Approximate values from a learned model (not first-principles results)

Crystal, Space group, Case, Theory, Remark, Result
trigonal CrLiO6Te2, "P3, trigonal", -, ML-r2SCAN+U, -, estimated bandgap energy 2.9 eV
PbTiO3/Y0.5Bi0.5Al0.25Sc0.75O3 on SrTiO3(001), -, -, an ML model of a dielectric-dependent hybrid + spin-orbit coupling, this method failed a lab check, valence band offset of the first layer with respect to the second layer 0.1 eV
NbOs7, P-6m2, -, ML-DFT (r2SCAN), -, K0 367 GPa
monoclinic Na2H2P2O7·6H2O, "C2/c, monoclinic", -, ML-DFT (r2SCAN), -, mh* 24 mₑ
tetragonal tin, "I4_1/amd, tetragonal", Cu at infinite dilution, ML-DFT (r2SCAN), -, ΔH_sol (elemental solute reference) 0.7 eV
Nb2CS2/SnSe monolayer, -, -, ML-r2SCAN+rVV10 with HSE06 band edges, this method failed a lab check, electron injection barrier 1.6 eV
ScAg4/Ga2AsP(001) interface, -, -, ML-DFT (r2SCAN), -, interface energy per unit area 0.3 J m⁻²
orthorhombic BaCoMn2S4, "Ama2, orthorhombic", at 300 K, ML-DFT (r2SCAN), -, monoisotopic lattice thermal conductivity 1.5 W/m·K